# Properties predicted by machine learning for possibly hypothetical materials

| compound | space group | method | result |
|---|---|---|---|
| cubic iridium(IV) sulfide (IrS2) | Pa-3, cubic | ML-r2SCAN, quasi-harmonic to first order | mean linear thermal expansion coefficient at 300 K from r2SCAN 7.2 10⁻⁶/K |
| trigonal LaB9 (lanthanum boride) | P-3m1, trigonal | ML-r2SCAN+rVV10, quasi-harmonic to first order | mean linear thermal expansion coefficient at 300 K from r2SCAN 4.0 10⁻⁶/K |
| tetragonal BaSrMo2O8 (barium strontium molybdenum oxide) | I-4m2, tetragonal | ML-DFT-r2SCAN | average linear thermal expansivity at T = 300 K 7.7 10⁻⁶/K |
| tetragonal Lu-Ga-Ir-Ru compound Lu5Ga10Ir6Ru4 | I-42m, tetragonal | ML-r2SCAN, quasi-harmonic to first order | mean linear thermal expansion coefficient at 300 K from r2SCAN 8.4 10⁻⁶/K |